Surrogate-model predictions

C(0001) (graphite structure)–Y(0001) interface | surrogate r2SCAN+rVV10 (remark: this method failed its lab check) | work of separation: 1 J m⁻²
P63/mmc Mg(10-11) on P-3m1 HfS2(0001) | surrogate r2SCAN+rVV10 (remark: this method failed a lab check: work of separation) | work of separation: 0.8 J m⁻²